Calculated results with some random noise added

Calculations on a nearest-neighbor pair of a Ga vacancy and Al at a Zn site in InGaZnO4 (space group P2/m) (an ordered alloy) with approximate HSE06 (remark: Al_Zn–v_Ga can rearrange into a lower defect; the host may rearrange around v_Ga(0); v_Ga can rearrange into a lower defect) yield a neutral-state association energy of 2.5 eV. Calculations on Hf at a site normally held by Zr and Ga at a site normally held by Zr on neighbouring sites in monoclinic ZrO2 with approximate HSE06 (remark: the host may rearrange around Ga_Zr–Hf_Zr(+1); the host may rearrange around Ga_Zr(+1)) yield an energy lowering upon pairing, Ga_Zr(+1) + Hf_Zr(0) → Ga_Zr–Hf_Zr(+1) of -0.02 eV. Calculations on a nearest-neighbor pair of interstitial N and substitutional Sc on the Ga sublattice in alpha-GaN with approximate HSE06 yield a thermodynamic charge transition level (+2/+1) from the valence band of 0.37 eV. Calculations on a nearest-neighbor pair of a zinc atom occupying a gallium site and silicon in place of one antimony atom in zinc-blende GaSb (space group F-43m) with approximate HSE06 yield a neutral binding energy of -0.13 eV. With approximate HSE06, we obtain for the C_Si-V_Si pair in 4H-SiC (remark: C_Si–v_Si can rearrange into a lower defect) a ε(-1/-2) above the valence band maximum of 2.27 eV. Calculations on the first-neighbour pair formed by the Sn-on-In substitution and Hf substituting for In in bixbyite In2O3 with approximate HSE06 yield a charge-neutral pair binding energy of -0.25 eV. With approximate HSE06, we obtain for Ti on the Hf sublattice adjacent to substitutional F on the O site in HfZrO4 (space group Pc) (an ordered alloy) a binding energy of the pair in charge state +2 of -0.03 eV. With approximate r2SCAN, we obtain for the +3 state of substitutional Cl on the O sublattice diffusing with a O vacancy in rutile SnO2 an energy barrier for diffusion (excluding formation) (in all three dimensions) of 2.07 eV. With approximate HSE06, we obtain for a complex of an extra H atom between lattice sites and Se substituting for Si at nearest-neighbour separation in diamond cubic Si (space group Fd-3m) a (+1/0) level measured from the valence band maximum of 1.24 eV. With approximate HSE06, we obtain for an empty O lattice site adjacent to the B-on-Si substitution in hafnon (HfSiO4) a +2/+1 thermodynamic level below the CBM of 7.12 eV. Calculations on C on O's site next to a vacancy of O in m-HfO2 with approximate HSE06 yield a binding energy (positive if they attract) (C_O(-2) + v_O(+1) → C_O–v_O(-1)) of 0.81 eV. With approximate HSE06, we obtain for As on Ge's site next to Si on Ge's site in rutile GeO2 a binding energy (positive if they attract) (between neutral defects) of 0.45 eV. Calculations on an Al atom occupying a Sc site paired with a F_O substitution in cubic Sc2O3 with approximate HSE06 yield a complex binding energy with E_F at the host's own trapped hole's level of -0.29 eV. Calculations on interstitially diffusing K with charge +1 in La2O3 (hexagonal) with approximate r2SCAN yield a migration barrier (within the (0 0 1) plane) of 1.59 eV. With approximate r2SCAN, we obtain for Hf_int in charge state 0 in BAs (space group F-43m) (zinc-blende) a rate-limiting migration barrier (in all three dimensions) of 2.1 eV. With approximate HSE06, we obtain for substitutional N on the O site paired with one Mg atom in place of a host Si atom at nearest-neighbour distance in alpha-quartz SiO2 (remark: Mg_Si–N_O can rearrange into a lower defect) a -1/-2 level, VBM-referenced of 4.91 eV.